Machine-learning estimates, not calculations

Q: What does ML-r2SCAN+rVV10 give for the Y4C5 (100)/SrMg2N2 (0001) interface (remark: this method failed a lab check: work of separation)?
A: The work of separation is 1.06 J/m2.

Task: estimate the ML-r2SCAN+rVV10 result for the Pb (111)/TiAl3 (101) interface.
Answer: work of separation 1.85 J/m2

Q: What does ML-r2SCAN+rVV10 give for Pmmn Cu3Al(100) on P6/mmm MgB2(10-10)?
A: The work of separation is 3.06 J/m2.

Task: estimate the ML-r2SCAN+rVV10 result for the TmTl (100)/ThP (100) interface.
Answer: work of separation 1.88 J/m2

Q: What does ML-r2SCAN+rVV10 give for P6/mmm LaGa2(0001) on Im-3m Cr(110)?
A: The work of separation is 3.32 J/m2.

Task: estimate the ML-r2SCAN+rVV10 result for the CuAl (10-1)/HfSi2 (010) interface.
Answer: work of separation 3.19 J/m2

Task: estimate the ML-r2SCAN+rVV10 result for Pm-3m Pd3Sn(110) on Fm-3m Pt(110).
Answer: work of separation 4.38 J/m2

Q: What does ML-r2SCAN+rVV10 give for Fm-3m Ag(100) on Fm-3m PrH2(111)?
A: The work of separation is 1.38 J/m2.

Task: estimate the ML-r2SCAN+rVV10 result for the Cu2HgSiS4 (010)/cubic CdSe (110) interface.
Answer: work of separation 0.51 J/m2

Q: What does ML-r2SCAN+rVV10 give for V(110) on OsO2(101) (rutile structure) (remark: this method has passed no lab check, and failed one on pairs that react)?
A: The work of separation is 5.8 J/m2.

Q: What does ML-r2SCAN+rVV10 give for the CoSi (110)/ZnRh2O4 (110) interface (remark: this method failed a lab check: work of separation)?
A: The work of separation is 3.15 J/m2.

Q: What does ML-r2SCAN+rVV10 give for the LaMg (100)/Hf5Ge3 (10-10) interface?
A: The work of separation is 2.46 J/m2.

Task: estimate the ML-r2SCAN+rVV10 result for the ZrB12 (100)/BaS (100) interface (remark: this method failed a lab check: work of separation).
Answer: work of separation 1.28 J/m2

Task: estimate the ML-r2SCAN+rVV10 result for the YB2 (11-20)/AlP (110) interface (remark: this method failed a lab check: work of separation).
Answer: work of separation 2.3 J/m2

Task: estimate the ML-r2SCAN+rVV10 result for the Os (0001)/Ti2AlC (0001) interface.
Answer: work of separation 5.73 J/m2

Q: What does ML-r2SCAN+rVV10 give for the VH2 (111)/LaPb3 (111) interface?
A: The work of separation is 1.35 J/m2.